Surrogate-model predictions

Task: estimate the estimated DFT-HSE06 result for a B atom occupying a Ca lattice site paired with a Sr atom occupying a Ca lattice site (BCa–SrCa) in cubic calcium difluoride (remark: shallow levels aren't counted).
Answer: (2−/3−) CTL below the CBM 0.03 eV

Q: What does surrogate DFT-HSE06 give for an Ag atom occupying a Mo lattice site paired with a Fe atom occupying a Mo lattice site (AgMo–FeMo) in 2H-molybdenum(IV) sulfide (#194)?
A: The E_bind (energy cost of separating the pair) for neutral defects is 0.12 eV.

Task: estimate the ML-DFT-HSE06 result for interstitial Be next to interstitial O in cubic Y2O3 (Ia-3) (remark: shallow levels aren't counted).
Answer: (0/2−) CTL below the CBM 0.64 eV

Q: What does ML-DFT-HSE06 give for antisite Zn on the Ga sublattice paired with a Mn interstitial defect (Zn_Ga–Mn_i) in InGaZnO4 (indium gallium zinc oxide) (#10) (ordered alloy structure) (remark: shallow levels aren't counted)?
A: The (2+/1+) CTL above the VBM is 1.56 eV.

Q: What does surrogate DFT-HSE06 give for a Ti atom occupying a Hf lattice site paired with a H interstitial defect (Ti_Hf–H_i) in monoclinic hafnium dioxide?
A: The E_bind (energy cost of separating the pair) for Fermi level at the host's own trapped hole's level is 0 eV.

Task: estimate the ML-estimated DFT-HSE06 result for Be on B's site next to La on B's site in cubic BAs (F-43m).
Answer: E_bind (energy cost of separating the pair) for neutral defects 0.36 eV

Task: estimate the estimated DFT-r2SCAN result for vacancy-mediated C diffusion on the O sublattice in zircon-type ZrSiO4 (#141) (doubly negative).
Answer: migration barrier 3.88 eV

Q: What does surrogate DFT-HSE06 give for a substitutional Ca atom paired with a Be interstitial defect (Ca_C–Be_i) in diamond (carbon)?
A: The E_bind (energy cost of separating the pair) for (Ca_C–Be_i) (q = +2) from Ca_C (q = +1) + Be_i (q = +1) is 1.72 eV.

Q: What does surrogate DFT-HSE06 give for a Sn atom occupying a Ga lattice site paired with a K interstitial defect (Sn_Ga–K_i) in alpha-gallium(III) nitride?
A: The E_bind (energy cost of separating the pair) for EF = Ev + Eg/2 is -0.45 eV.

Q: What does ML-predicted DFT-HSE06 give for a Cl atom occupying an O lattice site paired with a Fe interstitial defect (Cl_O–Fe_i) in cuprite (dicopper oxide)?
A: The E_bind (energy cost of separating the pair) for n-type limit, EF = Ec is 0.3 eV.

Q: What does ML-DFT-HSE06 give for a lanthanum divacancy (VLa–VLa) in rhombohedral lanthanum aluminum oxide?
A: The E_bind (energy cost of separating the pair) for neutral defects is 1.4 eV.

Q: What does ML-DFT-HSE06 give for interstitial C next to interstitial Ni in diamond cubic Si (Fd-3m)?
A: The E_bind (energy cost of separating the pair) for EF = Ev + Eg/2 is 0.88 eV.

Task: estimate the ML-DFT-HSE06 result for a Na atom occupying a Be lattice site paired with a F interstitial defect (Na_Be–F_i) in wurtzite beryllia (remark: shallow levels aren't counted).
Answer: (0/1−) CTL above the VBM 2.21 eV

Task: estimate the ML-DFT-HSE06 result for vacancy-mediated Nb diffusion on the Al sublattice in corundum aluminium oxide (#167) (singly negative).
Answer: migration barrier 2.73 eV

Task: estimate the ML-estimated DFT-HSE06 result for a Fe atom occupying a Sc lattice site paired with a vacancy on the O sublattice (FeSc–VO) in cubic scandium(III) oxide.
Answer: E_bind (energy cost of separating the pair) for (Fe_Sc–V_O) (q = +1) from Fe_Sc (q = -1) + V_O (q = +2) 1.33 eV

Q: What does ML-estimated DFT-HSE06 give for Ti on Hf's site next to interstitial Li in HfZrO4 (Pc) (an ordered alloy) (remark: shallow levels aren't counted)?
A: The (1+/0) CTL above the VBM is 3.42 eV.

Task: estimate the ML-DFT-HSE06 result for a Se atom occupying an O lattice site paired with a Ni interstitial defect (Se_O–Ni_i) in B1 magnesia (remark: shallow levels aren't counted).
Answer: (2+/1+) CTL above the VBM 2.4 eV

Task: estimate the estimated DFT-HSE06 result for Re on B's site next to W on B's site in BN (F-43m) (remark: shallow levels aren't counted).
Answer: (3+/2+) CTL above the VBM 1.54 eV

Task: estimate the ML-DFT-HSE06 result for a vacancy on the O sublattice paired with a K interstitial defect (V_O–K_i) in sinoite (disilicon dinitride oxide) (remark: shallow levels aren't counted).
Answer: (0/1−) CTL above the VBM 4.9 eV

Q: What does estimated DFT-HSE06 give for a F atom occupying an O lattice site paired with a Li interstitial defect (F_O–Li_i) in wurtzite zinc(II) oxide?
A: The E_bind (energy cost of separating the pair) for neutral defects is -0.54 eV.

Task: estimate the ML-predicted DFT-HSE06 result for a Cl interstitial defect paired with a vanadium interstitial defect in diamond-cubic germanium.
Answer: E_bind (energy cost of separating the pair) for (Cl_i–vanadium_i) (q = +2) from Cl_i (q = +1) + vanadium_i (q = +1) 0.57 eV

Q: What does surrogate DFT-HSE06 give for Mo on W's site next to Ti on W's site in 2H-WSe2 (P63/mmc)?
A: The E_bind (energy cost of separating the pair) for (Mo_W–Ti_W) (q = -2) from Mo_W (q = 0) + Ti_W (q = -2) is -0.19 eV.

Task: estimate the ML-estimated DFT-HSE06 result for migration of the Cu interstitial in 4H-carborundum (#186) (net charge 0).
Answer: migration barrier 1.3 eV

Q: What does ML-DFT-r2SCAN give for vacancy-mediated As diffusion on the O sublattice in rutile stannic oxide (#136) (singly negative)?
A: The migration barrier is 3.18 eV.